Surrogate-model predictions

Within ML-r2SCAN+rVV10, an In(101) coating on SiO2(111) (α-cristobalite structure) (remark: this method failed a lab check: a work of adhesion's change between two substrates) is found to have an ideal work of separation (W_sep) of 0.53 J/m².
Within ML-r2SCAN+rVV10, a film of Mo(100) on Ti3SiC2(10-12) is found to have a separation work of 4.6 J/m².
a film of LaZn5(11-21) on CsCuO(100) was studied in ML-r2SCAN+rVV10 (remark: this method failed a lab check: work of separation), where its separation work equals 0.85 J/m².
Within ML-r2SCAN+rVV10, a film of In(110) on SrGd2O4(001) (remark: this method failed a lab check: work of separation) is found to have a separation work of 0.77 J/m².
Within ML-r2SCAN+rVV10, Fm-3m TaC(100) on Pm-3m ScPt(110) is found to have a separation work of 2.7 J/m².
P-62m Pd2Si(11-21) on C2/m CoGe(100) was studied in ML-r2SCAN+rVV10, where its separation work equals 2.83 J/m².
a film of Sr3GeO(100) on rhombohedral BaTiO3(11-20) was studied in ML-r2SCAN+rVV10, where its separation work equals 1.04 J/m².
Within ML-r2SCAN+rVV10, a film of ZrC(100) on NbGe2(10-10) is found to have a separation work of 2.41 J/m².
a film of hexagonal C(0001) on Ni3Si(110) was studied in ML-r2SCAN+rVV10, where its separation work equals 1.27 J/m².
Ama2 Sr2GeSe4(100) on I-42d AgGaTe2(110) was studied in ML-r2SCAN+rVV10, where its separation work equals 0.42 J/m².
a film of LiTl(110) on YPd3(100) was studied in ML-r2SCAN+rVV10, where its separation work equals 2.49 J/m².
a film of Sn(110) on Tb2O2Te(101) was studied in ML-r2SCAN+rVV10 (remark: this method failed a lab check: work of separation), where its separation work equals 0.8 J/m².
Within ML-r2SCAN+rVV10, a film of MnSb(10-10) on Bi2Ir2O7(110) is found to have a separation work of 2.04 J/m².
a film of CuAl2(110) on PbSe(110) was studied in ML-r2SCAN+rVV10 (remark: this method failed a lab check: work of separation), where its separation work equals 0.96 J/m².
Within ML-r2SCAN+rVV10, P63/mmc Ti2AlC(0001) on Fd-3m LaPt2(110) is found to have a separation work of 3.93 J/m².
Pm-3m NdB6(111) on P4/mmm TiAl(001) was studied in ML-r2SCAN+rVV10, where its separation work equals 3.4 J/m².
Within ML-r2SCAN+rVV10, a La(111) coating on Nb2O5(100) (B-type pentoxide structure) (remark: this method failed a lab check: a work of adhesion's change between two substrates) is found to have an ideal work of separation (W_sep) of 2.24 J/m².
Within ML-r2SCAN+rVV10, a film of Gd2BiO2(001) on Ru4Si3(001) is found to have a separation work of 2.94 J/m².
a film of Nb3S4(10-10) on Th3Sb4(110) was studied in ML-r2SCAN+rVV10 (remark: this method failed a lab check: work of separation), where its separation work equals 1.49 J/m².
Within ML-r2SCAN+rVV10, Fm-3m Fe3Al(110) on Pnma SrNbO3(100) is found to have a separation work of 2.54 J/m².
a film of Fe(110) on TiNiSn(110) was studied in ML-r2SCAN+rVV10 (remark: this method failed a lab check: work of separation), where its separation work equals 4.35 J/m².
Within ML-r2SCAN+rVV10, a film of Mg(10-10) on SiC(100) (F-43m) (remark: this method failed a lab check: work of separation) is found to have a separation work of 3.37 J/m².
Within ML-r2SCAN+rVV10, a film of Cr(110) on Mo3B2(110) is found to have a separation work of 5.19 J/m².
Within ML-r2SCAN+rVV10, a film of TaB2(0001) on TaAs2(20-1) is found to have a separation work of 3.8 J/m².